A fitted model's guesses for materials that may not exist (not calculations).

We ran ML-r2SCAN meta-GGA on a-Ge4Si29Te67 (remark: a learned potential made the glass) and found that its static dielectric constant is 11.5.
When LaAuOSe [Cmme] is calculated with ML-r2SCAN meta-GGA, the static permittivity is 18.9.
We ran ML-r2SCAN+rVV10 on Tl(0001) on ZrSiO4(101) (zircon structure) (remark: this method failed a lab check) and found that its work of separation is 0.70 J/m².
When the (20-1) surface of Sc6CGe2 [C2/m] is calculated with an ML model of the study of adsorption in HSE06 (starting from r2SCAN's structures), the adsorption energy of OH by HSE06 is -2.67 eV.
When the v_Zr defect in orthorhombic perovskite strontium zirconium trioxide [Pnma] (at the chemical potential limit most favorable to the defect) is calculated with ML-r2SCAN with HSE06 band edges (remark: further charges may be stable), the formation energy with Fermi level in mid gap is 2.76 eV.
We ran ML-r2SCAN with HSE06 band edges on the H_i defect in ordered CuIn0.5Ga0.5O2 [P-3m1] (at the chemical potential limit most favorable to the defect) (remark: further charges may be stable) and found that its formation energy with Fermi level in mid gap is 1.43 eV.
We ran ML-r2SCAN+rVV10 with HSE06 band edges on an Ag (111) (Fm-3m)/La2Si2O7 (100) (P21/c) stack (remark: this method failed a lab check) and found that its electron barrier is 3.80 eV.
We ran ML-r2SCAN+rVV10 on Y2Th2C3 [C2/m] and found that its estimated band gap is 0.00 eV.